A fitted model's guesses for materials that may not exist.

Q: What does ML-r2SCAN give for Ni₈SbAs₂ (C2/m, no. 12)?
A: The ρλ is 14.5 ×10⁻¹⁶ Ω m².

Task: estimate the ML-r2SCAN result for Ta₃ZnCu₈Pd₆ (C2/m, no. 12).
Answer: ρλ 20.8 ×10⁻¹⁶ Ω m²

Q: What does ML-r2SCAN give for Hf₄C₂Se (R-3m, no. 166)?
A: The ρλ is 32.5 ×10⁻¹⁶ Ω m².

Task: estimate the ML-r2SCAN result for Sc₄MgIn₃ (P4/mmm, no. 123).
Answer: ρλ 24.0 ×10⁻¹⁶ Ω m²